# Surrogate-model predictions for possibly hypothetical materials

Formula & Symmetry & System & Functional & Remark & Result \\
\hline
CH$_4$N$_3$Nb & Pnma, No. 62 & - & ML-r²SCAN and r²SCAN+rVV10 & - & static dielectric constant 9.4 \\
takedaite (calcium orthoborate) & - & Li$_{Ca}$, at the allowed chemical potentials that minimize its formation energy & ML-r²SCAN with HSE06 band edges & further charges may be stable & formation energy with Fermi level in mid gap -0.37 eV \\
Na2SiSe3 & P21/c & Na migration by the vacancy mechanism, charge: 1, path: the easiest & ML-r²SCAN on a learned potential's paths & - & migration barrier 0.28 eV \\
MnSb/a-SiO$_2$ gate stack & - & - & ML-DFT-r2SCAN & a learned potential made the glass & unrelaxed work of separation 0.04 J/m² \\
Gd$_3$GaO$_6$(110) deposited on CuInS$_2$(101) & - & - & ML-r²SCAN+rVV10 & this method failed a lab check & work of separation 0.99 J/m² \\
NbIrAcO$_6$ & P2/m, No. 10 & - & ML-PBE0 & - & electronic permittivity 5.05 \\
GaMn2C2 & Pmc21 & - & ML-DFT-HSE06 & - & estimated band gap 0.00 eV \\
YCa$_2$NaTe$_4$ & P$\bar{4}$m2, No. 115 & Li$_{Ca}$ & ML-r²SCAN+rVV10 with HSE06 band edges & further charges may be stable & transition level above valence band (0/-1) 0.08 eV \\
Lu$_2$TeI$_2$ bilayer & - & - & ML-r²SCAN+rVV10 & this method failed a lab check & work of separation 0.236 J/m² \\
interface of InAs with Ga$_{0.4375}$Al$_{0.5625}$As, (110) orientation, at the in-plane lattice constant of Ge & - & - & ML-HSE06 with spin–orbit coupling & this method failed a lab check & electron barrier from the first layer into the second 0.93 eV \\
AlF$_3$(01$\bar{1}$2) on top of CaAl$_4$O$_7$(100) & - & - & ML-r²SCAN+rVV10 with HSE06 band edges & - & valence offset (film less substrate) -3.84 eV \\
TiW8 & I4/mmm & - & ML-DFT-r2SCAN & - & bulk modulus 296 GPa \\
Pd(111)/AlPO$_4$(10$\bar{1}$2) stack & - & - & ML-r²SCAN+rVV10 with HSE06 band edges & - & electron barrier 3.44 eV \\
Ag$_3$Sn(021) deposited on body-centered cubic W(100), lattice match 2 & - & - & ML-r²SCAN+rVV10 & this method failed a lab check & work of separation 3.32 J/m² \\
Pb3Cu3O & Fd-3m & (311) surface & ML-r²SCAN+rVV10 & - & surface energy 0.64 J/m2 \\
RhNbTa$_4$ & Cmmm, No. 65 & - & ML-DFT-r2SCAN & - & formation energy -0.25 eV/atom \\
Zn4Sn3MoP16O48 & P1 & - & ML-DFT-r2SCAN & - & hole mass 26.9 m_e \\
CoSrF$_6$ & R$\bar{3}$, No. 148 & - & ML-DFT-HSE06 & - & electronic permittivity 2.54 \\
(10$\bar{2}$) V$_3$BiLa$_2$O$_{12}$ surface & P$\bar{1}$, No. 2 & - & ML-DFT-r2SCAN & - & surface energy 0.55 J/m2 \\
scandium monogermanide (ScGe) & Cmcm, No. 63 & neutral V$_{Ge}$, under germanium-rich conditions & ML-DFT-r2SCAN & - & formation energy 2.32 eV \\
SrZnS$_2$O$_8$ & P$\bar{3}$, No. 147 & - & ML-DFT-r2SCAN & - & static dielectric constant 10.5 \\
Ti(0001) deposited on BaMg$_2$P$_2$(0001) & - & - & ML-r²SCAN+rVV10 & this method failed a lab check & work of separation 1.99 J/m² \\
MgNi$_3$LaB & P6/mmm, No. 191 & - & ML-DFT-r2SCAN & - & bulk modulus 116 GPa \\
WIr$_9$Fe$_4$V$_{14}$ & Pmc2$_1$, No. 26 & - & ML-DFT-r2SCAN & - & estimated band gap 0.00 eV \\
amorphous Sb18P19Mg7Se56 & - & - & ML-r²SCAN+rVV10 & a learned potential made the glass & Young's modulus 20.4 GPa \\
HgIn2Te4 & P2/m & - & ML-r²SCAN+rVV10 & - & electron effective mass 0.160 m_e \\
Ti2Tl3 & I4/mmm & (111) surface & ML-DFT-r2SCAN & - & work function 3.90 eV \\
Li4Ga2AsTe2I3 & P-4m2 & - & ML-G0W0 with spin-orbit coupling & - & estimated band gap 2.41 eV \\
Zr2Ta5Nb3Al8Ni42 & P-1 & - & ML-DFT-r2SCAN & - & estimated band gap 0.00 eV \\
(100) Pd$_2$NiSe$_6$ surface & C2/m, No. 12 & - & ML-r²SCAN+rVV10 & - & surface energy 0.25 J/m2 \\
Fe$_{22}$Ge$_{48}$Sb$_5$Se$_{25}$ glass & - & - & ML-r²SCAN with HSE06's shift & a learned potential made the glass; this method failed a lab check & estimated Tauc gap 0.99 eV \\
ML SnS on a Mg(0001) electrode & - & - & ML-r²SCAN+rVV10 & - & unrelaxed work of separation 0.54 J/m² \\